| crystal | space group | system | method | remark | result |
|---|---|---|---|---|---|
| amorphous Ni69Al24Bi7 oxide | - | - | ML-r2SCAN | a learned potential made the glass | total dielectric constant (electronic + ionic) 12.4 |
| Ba2CuSe3 | Amm2 | - | ML-r2SCAN | - | predicted band-gap energy 0.00 eV |
| bilayer CdBr2 (group 166) | - | - | ML-r2SCAN+rVV10 | this method failed a lab check | work of separation W$_{sep}$ 0.185 J/m2 |
| Ba | Fm-3m, no. 225 | dilute limit of Cu doping | ML-r2SCAN | - | enthalpy of dissolution of the solute from its elemental form 0.81 eV |
| layered hexagonal MgMoN$_{2}$(0001) on top of wurtzite-stannite Cu$_{2}$MgSiS$_{4}$(010) | - | - | ML-r2SCAN+rVV10 | this method failed a lab check | W$_{sep}$ 1.12 J/m2 |
| Ta$_{2}$Sc$_{5}$B$_{12}$(0001) surface | R-3m, no. 166 | - | ML-r2SCAN | - | workfunction 4.09 eV |
| melt-quenched amorphous Te$_{0.75}$Ti$_{0.25}$O$_{2}$ | - | - | ML-r2SCAN+rVV10 | a learned potential made the glass | formation energy E$_{f}$ -1.62 eV atom⁻¹ |
| Sn$_{2}$Na$_{2}$Se$_{3}$ | C2/c, no. 15 | neutral vacancy on the selenium sublattice (VSe), μ_Se at the Se-rich limit | ML-r2SCAN+rVV10 | - | formation energy 2.46 eV |